Machine-learning estimates for real and hypothetical materials.

Crystal, Method, Interface dipole [eV]
"Fd-3m Bi2Ir2O7(110) on F-43m BeTe(100), fit 2", ML-r²SCAN+rVV10, -0.60
P212121 As2O5(110) on R-3m CdCl2(0001), ML-r²SCAN+rVV10, 0.26